Compound	Space group	Theory	Absorption cross section per unit volume of a small sphere in water from 700 to 1350 nm [μm²/μm³]
La2IrZn16	R3m, rhombohedral	ML-r²SCAN	3.94
CuPt3In	C2/m, monoclinic	ML-r²SCAN	4.49